Specification: ML-estimated elastic stiffness c_11 of MgSnF6, 49 GPa
Specification: ML-estimated elastic stiffness c_11 of HgMg₀.₆₆Nb₀.₃₄O₃, 230 GPa